Estimated by a model fitted to DFT

tetragonal ZrO2, interstitial vanadium diffusion, q=+2 by ML-estimated DFT (r2SCAN) → migration barrier 2.52 eV
diamond-cubic C, interstitial Ni diffusion, q=+1 by ML-predicted DFT (r2SCAN) → migration barrier 0.49 eV
GaSb, Ni–vacancy pair moving on the Ga sublattice, q=0 by estimated DFT (r2SCAN) → migration barrier 1.43 eV
SiC (P63mc), I migration by the vacancy mechanism, 4H, on Si's site, paired with a vacancy of Si, charge 0 by ML-estimated hybrid DFT (HSE06) → migration barrier 4.96 eV
AlAs, Nb–vacancy pair moving on the Al sublattice, q=-1 by ML-DFT (r2SCAN) → migration barrier 2 eV
zircon-type HfSiO4, I–vacancy pair moving on the O sublattice, q=+1 by ML-estimated hybrid DFT (HSE06) → migration barrier 4.32 eV
zircon-type ZrSiO4, interstitial Y diffusion, q=+3 by ML-estimated DFT (r2SCAN) → migration barrier 0.75 eV
GaN, interstitial Co diffusion, q=+3 by ML-hybrid DFT (HSE06) → migration barrier 2.29 eV